Estimated by a model fitted to DFT

Pnma Cr$_{3}$C$_{2}$(001) deposited on P$\bar{3}$m1 CaMg$_{2}$Sb$_{2}$(0001) by ML-estimated r2SCAN+rVV10 (remark: this method failed a lab check: work of separation) => ideal work of separation 1.8 J m⁻²
Fm$\bar{3}$m MgO(100) deposited on R$\bar{3}$m NaInSe$_{2}$(10$\bar{1}$4) by ML-estimated r2SCAN+rVV10 => ideal work of separation 0.4 J m⁻²
Pb(001) on BN(110) (zinc blende structure) by ML-estimated r2SCAN+rVV10 (remark: this method failed its lab check) => ideal work of separation 0.6 J m⁻²
I4$_{1}$/amd Sn(110) deposited on Pnma SrH$_{2}$(011) by ML-estimated r2SCAN+rVV10 (remark: this method failed a lab check: work of separation) => ideal work of separation 0.8 J m⁻²
AgMg(110)/HfN(001) by ML-estimated r2SCAN+rVV10 (remark: this method has passed no lab check, and failed one on pairs that react) => ideal work of separation 1.8 J m⁻²
P6$_{3}$/mmc Zn(0001) deposited on Pm$\bar{3}$m LaZn(100) by ML-estimated r2SCAN+rVV10 => ideal work of separation 2 J m⁻²
F-43m SiGe(110) on Fm-3m Ba2MgWO6(100) by ML-estimated r2SCAN+rVV10 => ideal work of separation 1.1 J m⁻²
Na(110)/Hf-terminated SrHfO$_{3}$(101) by ML-estimated r2SCAN+rVV10 (remark: this method failed a lab check: a work of adhesion's change between two substrates) => ideal work of separation 0.8 J m⁻²
P4$_{1}$2$_{1}$2 Ti$_{5}$Si$_{4}$(100) deposited on Cmcm CaSO$_{4}$(001) by ML-estimated r2SCAN+rVV10 (remark: this method failed a lab check: work of separation) => ideal work of separation 0.8 J m⁻²
Pm$\bar{3}$m TmIn$_{3}$(100) deposited on P6$_{3}$/mmc C(0001) by ML-estimated r2SCAN+rVV10 => ideal work of separation 0.8 J m⁻²
Ibam SiS2(110) on Pnma Sr2Sn(001) by ML-estimated r2SCAN+rVV10 => ideal work of separation 0.5 J m⁻²
Pm$\bar{3}$m SmRh(110) deposited on F$\bar{4}$3m GaN(110) by ML-estimated r2SCAN+rVV10 (remark: this method failed a lab check: work of separation) => ideal work of separation 2.5 J m⁻²